Machine-learning estimates, not calculations

diamond cubic silicon, phosphorus–lanthanum complex (P_Si–La_Si) | ML-HSE06 (remark: shallow levels aren't counted) | transition level ε(+/2+) measured from the VBM 0.16 eV
beta-Ga2O3 (C2/m), Ta on Ga's site next to interstitial H | ML-predicted HSE06 (remark: shallow levels aren't counted) | transition level ε(+/2+) measured from the VBM 3.34 eV
wurtzite gallium(III) nitride, vacancy–yttrium complex (V_Ga–Y_Ga) | ML-predicted HSE06 | binding energy (EF at the CBM, > 0 is attractive) 0.57 eV
bixbyite indium(III) oxide (Ia-3), phosphorus–molybdenum complex (P_O–Mo_In) | ML-estimated HSE06 | binding energy (EF at the CBM, > 0 is attractive) 1.3 eV
fluorite-type cobalt disilicide (Fm-3m), V_Si-mediated Se_Si diffusion | surrogate r2SCAN | migration barrier 1.82 eV
monoclinic ZrO2 (P21/c), Nb on Zr's site next to Nb on Zr's site | ML-predicted HSE06 (remark: shallow levels aren't counted) | transition level ε(-/0) measured from the VBM 4.4 eV
Al2O3 (R-3c), Re migration by the interstitial mechanism, corundum, charge +2 | surrogate HSE06 | migration barrier 3.33 eV
zinc-blende SiGe, palladium–bromine complex (Pd_Si–Br_Ge), ordered alloy phase | ML-HSE06 | binding energy (neutral pair from neutral constituents, > 0 is attractive) 2.09 eV
CuAu-I ordered InGaAs2, cobalt–vacancy complex (Co_i–V_In), ordered alloy phase | estimated HSE06 (remark: shallow levels aren't counted) | transition level ε(-/0) measured down from the CBM 0.22 eV
ferroelectric orthorhombic hafnia, strontium–lutetium complex (Sr_Hf–Lu_Hf) | ML-predicted HSE06 | binding energy (Lu_Hf[-] + Sr_Hf[+] -> (Lu_Hf-Sr_Hf)[0], > 0 is attractive) 0.4 eV
2H-aluminum nitride, scandium–chlorine complex (Sc_Al–Cl_N) | surrogate HSE06 | binding energy (Cl_N[0] + Sc_Al[0] -> (Cl_N-Sc_Al)[0], > 0 is attractive) 0.51 eV
Cu2O (copper(I) oxide) (Pn-3m), lithium–indium complex (Li_Cu–In_Cu) | ML-estimated HSE06 | binding energy (In_Cu[+] + Li_Cu[0] -> (In_Cu-Li_Cu)[+], > 0 is attractive) 0.11 eV
hexagonal lanthana (P-3m1), interstitial vanadium diffusion, q=+3 | ML-predicted r2SCAN | migration barrier 1.58 eV
β-silicon nitride, carbon–arsenic complex (C_N–As_N) | ML-estimated HSE06 (remark: shallow levels aren't counted) | transition level ε(-/0) measured from the VBM 2.48 eV
4H-silicon carbide, tellurium–boron complex (Te_Si–B_Si) | surrogate HSE06 | binding energy (EF at midgap, > 0 is attractive) 1.1 eV
diamond-cubic Ge (Fd-3m), Nb on Ge's site next to a vacancy of Ge | ML-estimated HSE06 (remark: shallow levels aren't counted) | transition level ε(-/0) measured from the VBM 0.1 eV
bixbyite yttria, hafnium–chlorine complex (Hf_Y–Cl_O) | surrogate HSE06 (remark: shallow levels aren't counted) | transition level ε(+/2+) measured from the VBM 4.54 eV
zinc-blende ZnTe (F-43m), interstitial boron (B_i) diffusion, q=+3 | ML-r2SCAN | migration barrier 0.94 eV
C (carbon) (Fd-3m), manganese–chromium complex (Mn_i–Cr_i) | surrogate HSE06 (remark: shallow levels aren't counted) | transition level ε(+/2+) measured from the VBM 2.1 eV
HfZrO4 (Pc), interstitial C next to interstitial Cr, an ordered alloy | ML-predicted HSE06 (remark: shallow levels aren't counted) | transition level ε(6+/7+) measured down from the CBM 4.06 eV
InGaZnO4 (IGZO) (P2/m), silicon–cadmium complex (Si_Zn–Cd_In), ordered alloy phase | ML-HSE06 | binding energy (EF at midgap, > 0 is attractive) 0.73 eV
ceria (cerium dioxide), scandium–chlorine complex (Sc_Ce–Cl_O) | ML-estimated HSE06 | binding energy (Cl_O[+] + Sc_Ce[+] -> (Cl_O-Sc_Ce)[2+], > 0 is attractive) 1.12 eV
hexagonal boron nitride (P6_3/mmc), interstitial potassium (K_i) diffusion, q=+1 | surrogate r2SCAN | migration barrier 0.32 eV
sinoite (disilicon dinitride oxide), vacancy–calcium complex (V_N–Ca_Si) | ML-estimated HSE06 | binding energy (Ca_Si[2-] + V_N[-] -> (Ca_Si-V_N)[3-], > 0 is attractive) -0.21 eV